Estimated by a model fitted to DFT

When the N_O-Sn_Al pair in alpha-Al2O3 is calculated with ML-predicted HSE06, the charge-neutral pair binding energy is 4.26 eV.
When C atom at an interstitial site, q = -2 in GaP (zinc-blende) is calculated with surrogate r2SCAN, the activation energy for migration is 1.11 eV.
We ran ML-HSE06 on one Ba atom in place of a host Al atom next to a single Ge atom replacing Al in wurtzite AlN (remark: shallow levels aren't counted) and found that its +1/0 level, VBM-referenced is 1.18 eV.
We ran ML-DFT (r2SCAN) on vanadium migration by the interstitial mechanism in GeO2 in P42/mnm (rutile, charge 0) and found that its migration barrier is 1.01 eV.
We ran surrogate HSE06 on H on Si's site next to Zn on Si's site in c-Si and found that its reaction energy gain for H_Si(-1) + Zn_Si(+1) → H_Si–Zn_Si(0) is 1.33 eV.
We ran ML-estimated HSE06 on a complex of Ge at a Ga site and substitutional Mn on the Ga sublattice in β-Ga2O3 in C2/m and found that its binding energy, neutral complex from neutral partners is 1.89 eV.
We ran ML-estimated r²SCAN on vanadium migration by the interstitial mechanism in SiC in F-43m (3C, charge +2) and found that its migration barrier is 2.87 eV.
When the Sc_Zr-O_i pair in Hf0.5Zr0.5O2 in hafnia's polar orthorhombic form, with Hf and Zr in alternate (001) planes is calculated with ML-predicted HSE06, the E_B (neutral) is 0.64 eV.
When As on O's site next to Zr on Hf's site in monoclinic HfO2 is calculated with surrogate HSE06, the binding energy (positive if they attract) (Fermi level at the host's own trapped hole's level) is 0.06 eV.
When Be occupying one Ga site paired with Se on the N sublattice at nearest-neighbour distance in wurtzite GaN is calculated with estimated HSE06, the binding energy in the neutral charge state is 4.03 eV.
When Ag on Cd's site next to Zn on Cd's site in zinc-blende CdTe is calculated with ML-predicted HSE06, the binding energy when E_F lies at the conduction band's bottom is 0.02 eV.
When a Cu atom at an interstitial site beside substitutional F on the O sublattice in wurtzite ZnO is calculated with surrogate HSE06 (remark: shallow levels aren't counted), the position of the +3/+2 level above the VBM is 0.36 eV.